Estimated by a model fitted to DFT

Cmc2$_{1}$ MoP$_{2}$(021) on a R-3m TlBiS$_{2}$(10-11) substrate / ML-estimated r2SCAN+rVV10 (remark: this method failed a lab check: work of separation) / interfacial work of separation 1 J/m²
Pnma CaSnO$_{3}$(100) on a R3c BiFeO$_{3}$(11-20) substrate / ML-estimated r2SCAN+rVV10 / interfacial work of separation 2.9 J/m²
Fm-3m GdSb(100) on P213 CoSi(111) / ML-estimated r2SCAN+rVV10 / interfacial work of separation 2.2 J/m²
Im-3m W(110) on P63/mcm Hf5Si3(10-11) / ML-estimated r2SCAN+rVV10 / interfacial work of separation 4.3 J/m²